crystal; symmetry; functional; interband imaginary permittivity ε″ at 2 eV
tetragonal AgFeOTe; P4/nmm; ML-r²SCAN; 5.48
cubic Nb₆SnSb; Pm3̄; ML-r2SCAN+rVV10; 27.1
Ti3Re2In; P-3m1; ML-r²SCAN; 28.9
orthorhombic La₆ZnIn₂Ag₃Ru₃; Pmmm; ML-r²SCAN; 19.3